Estimates from a network trained on simulations for possibly hypothetical materials:

formula; symmetry; case; method; result
La3O4F; P-1; -; ML-r²SCAN; hole effective mass 4 m0
Ag2Cs5PO4; P-42m; carriers: holes; ML-HSE06 with spin-orbit coupling where it matters, averaged at 300 K, over all directions; HSE06 mean hole effective mass m_h* 0.9 m0
Pa6AlInN12; P3221; -; ML-r²SCAN; hole effective mass 1.5 m0
gadolinium calcium oxyborate; Cm; -; ML-r²SCAN; hole effective mass 3.2 m0